# A fitted model's guesses (not first-principles results)

When Sr2PdTiO6 in P21/c, monoclinic is calculated with ML-r²SCAN (remark: without LO-TO splitting), the ω_max(Γ) is 793 1/cm.